Ti2In3GaPbO12 [P42/mnm] by ML-DFT-r2SCAN → electronic dielectric permittivity εel (r2SCAN meta-GGA) 5.30
Zn8Ti7RuN16 [P1] by ML-DFT-r2SCAN → ε_inf 8.3